ML estimates for materials that may not exist.

Task: estimate the ML-r2SCAN result for ScCuAu in C2/m.
Answer: plasma frequency 4.3 eV

Q: What does ML-r2SCAN+rVV10 give for Zr(0001) on top of B-terminated AlB2(0001) (aluminium diboride structure) (remark: this method failed a lab check)?
A: The work of separation is 5.5 J/m².

Q: What does ML-r2SCAN+rVV10 give for Zn3In3SbTe3As2 in P2_1/c?
A: The energy of formation is -0.4 eV/atom.

Task: estimate the ML-r2SCAN result for a-Ni18Ge26Se37S19 (at.%) (remark: a learned potential made the glass).
Answer: static dielectric constant 11

Task: estimate the ML-r2SCAN+rVV10 result for Ga(010) on B-ended YB2(0001) (aluminium diboride structure) (remark: this method failed a lab check).
Answer: work of separation 3.3 J/m²

Task: estimate the ML-r2SCAN+U+rVV10 result for MgCu2O3 in Pmmn (remark: without LO-TO splitting).
Answer: top optical phonon 603 cm-1

Q: What does ML-r2SCAN give for Li5NbCrSi5N12 in I4/mmm?
A: The bulk modulus is 173 GPa.

Task: estimate the ML-r2SCAN result for Ra2SrSnW2O10 in P-1.
Answer: shear modulus 29 GPa